Surrogate-model predictions (not first-principles results):

cubic vanadium nitride (100) on top of hexagonal aluminum nitride (101̄0) was studied in ML-r2SCAN+rVV10 (remark: this method failed a lab check), where its work of separation W_sep equals 1.54 J/m².
Within ML-r2SCAN, BaMgH₃Cl(101) (space group #62) is found to have a surface energy σ of 0.40 J/m².
Within ML-PBEsol, Hf9Al6In6B13 (space group P-6m2) is found to have a formation energy of -0.63 eV/atom.
Within ML-r2SCAN, NaCaTaTiW₃O₁₅ (space group #161) is found to have an ion-clamped dielectric constant of 4.70.
Within ML-r2SCAN with HSE06 band edges, TiB on Cd2SeTe(001) (remark: this method failed a lab check) is found to have an electron Schottky barrier of -0.03 eV.
Within ML-HSE06, Au incorporated on the Ge sublattice (AuGe) in ordered GeSe₀.₈₇₅Te₀.₁₂₅ (space group #2) (remark: further charges may be stable) is found to have an ε(0/1−) − Ev of 0.17 eV.
Pt2Sn3 on H-terminated diamond(001) was studied in ML-r2SCAN with HSE06 band edges (remark: this method failed a lab check), where its electron Schottky barrier equals 4.91 eV.
Within ML-r2SCAN+rVV10, I4/mmm La2O2Te(103) on P4/nmm SnO(001) (remark: this method failed a lab check) is found to have a work of separation W_sep of 0.42 J/m².